According to ML-r2SCAN+rVV10, a-SnO2-SiO2-ZnO (25 mol% SiO2 and 18 mol% ZnO, balance SnO2) (remark: a learned potential made the glass) has a mass density (ρ) of 5.3 g cm⁻³.

According to ML-r2SCAN+rVV10 with HSE06 band edges, the TbTe(100)/Cu3AsS4(110) interface (remark: this method failed a lab check; 4f levels left out) has an electron Schottky barrier of 0.3 eV.

According to ML-r2SCAN with hybrid band edges, an amorphous La0.6Al0.4O1.09N0.27 gate dielectric on GaN (remark: a learned potential made the glass; this method failed a lab check) has an electron barrier height of 1.5 eV.

According to ML-DFT-r2SCAN, amorphous Ta2O5/TiO2-doped SiO2 (4.7 mol% Ta2O5 and 4.2 mol% TiO2) (remark: a learned potential made the glass) has an estimated bandgap energy with band tails included of 4.2 eV.

According to ML-DFT-r2SCAN, monoclinic Co2CuSi3 (No. 12) has a formation energy per atom of -0.3 eV per atom.

According to ML-DFT-HSE06, orthorhombic AgGaSe2(010) (from the bulk band edges) has an ionisation energy of 6.1 eV.

According to ML-DFT-r2SCAN, TiNbSbO6 (P1) has an ε(0) of 40.

According to ML-DFT-r2SCAN, GaTi6N3 (P21/m) has a formation energy per atom of -1.3 eV per atom.

According to ML-DFT-r2SCAN, tetragonal NdLu2Sb3O3 (No. 139) has a shear modulus G of 31 GPa.

At the ML model of a dielectric-dependent hybrid with spin–orbit coupling level, the β-Al0.25In0.5Ga1.25O3–β-(Al0.625Ga0.375)2O3 heterointerface, pseudomorphic on β-AlGaO3(010) (remark: this method failed a lab check) shows a valence band step from β-Al1.25Ga0.75O3 to β-Al0.25In0.5Ga1.25O3 of 0.3 eV.

At the ML-DFT-HSE06 level, Ca2EuSbO6 (P4bm) shows a clamped-ion dielectric permittivity ε(∞) of 3.5.

At the ML-DFT-r2SCAN level, hexagonal La2Be2GeAs (No. 186) shows a plasma frequency of 3.3 eV.

According to ML-HSE06 with spin–orbit coupling, the GaAs–GaP heterointerface, pseudomorphic on Al0.8125Ga0.1875P(001) (remark: this method failed a lab check) has a valence band step from GaP to GaAs of 0.7 eV.

At the ML-DFT-r2SCAN level, monoclinic Mg3TeO6 (No. 14) shows a hole effective mass of 5 m₀.

At the ML-r2SCAN+rVV10 level, the Ti2O3(0001)/Sc4C3(100) interface (remark: this method failed a lab check) shows a work of separation of 2.8 J/m^2.

At the ML-DFT-r2SCAN level, monoclinic SmBiO2Se (No. 11) (at 300 kelvin) shows an isotope-pure lattice thermal conductivity (LTC) of 3 W/m·K.

According to ML-DFT-r2SCAN, amorphous Co42Cr36Zr22 alloy (remark: a learned potential made the glass) has an energy of formation from the elements of 0.2 eV per atom.

At the ML-r2SCAN+rVV10 and HSE06 level, monoclinic CaN (No. 12) shows a clamped-ion dielectric permittivity ε(∞) of 6.1.

According to ML-DFT-r2SCAN, Mg3Zr2 (I4/mmm) has an estimated E_gap of 0.0 eV.

At the ML-DFT-r2SCAN level, rhombohedral Mg3Ti2Ga4Ni3O16 (No. 166) shows an ε(0) of 15.

At the ML-r2SCAN and r2SCAN+rVV10 level, orthorhombic InGaSe3 (No. 36) shows a clamped-ion dielectric permittivity ε(∞) of 7.5.

At the ML-DFT-r2SCAN level, monoclinic CaGa2P2 (No. 14) shows an electron effective mass of 0.7 m₀.

At the ML-r2SCAN+rVV10 with HSE06 band edges level, the Co(0001)/Ca-terminated CaZrO3(010) interface shows an electron Schottky barrier of 1.9 eV.

According to ML-DFT-r2SCAN, hexagonal Cu5Ge(10-10) (No. 189) has a surface energy σ of 1.3 J/m^2.